Estimated by a model fitted to DFT

formula & symmetry & case & theory & remark & transition level below conduction band (-1/-2) [eV] \\
\hline
monoclinic HfO2 & P21/c & nearest-neighbour configuration of the Mo-on-Hf substitution and C at a site normally held by Hf & ML-predicted HSE06 & shallow levels aren't counted & 1.55 \\